| Crystal | Space group | Case | Functional | Remark | Result |
|---|---|---|---|---|---|
| Cd4TeSe3 | Pmm2 | at 300 K | ML-r²SCAN+rVV10 | - | phonon thermal conductivity 3.6 W/(m K) |
| Dy4Nb3Ni3P6 | Pnma | - | ML-r2SCAN | - | arithmetic mean of the phonon frequencies 213 cm⁻¹ |
| RbSmSe2(10-14) (R-3m) on a SrCN2(01-12) (R-3m) substrate | - | - | ML-r²SCAN+rVV10 with HSE06 band edges | 4f levels left out | conduction-band edge of the film above that of the substrate -1.02 eV |
| Sc2TaIr9 | P4/mmm | - | ML-r2SCAN | - | Drude plasma energy (maximum over directions) 5.62 eV |